Rough figures, taken from calculations and perturbed at random

HfO2 (Pca21), complex of Si at a Hf site and Zr substituting for Hf | approximate HSE06 | binding energy associated with Si_Hf(-1) + Zr_Hf(0) → Si_Hf–Zr_Hf(-1): -0.25 eV
monoclinic Ga2O3, Li replacing a Ga atom beside Al in place of one Ga atom | approximate HSE06 | pair binding energy (Al_Ga(0) + Li_Ga(-2) → Al_Ga–Li_Ga(-2)): -0.07 eV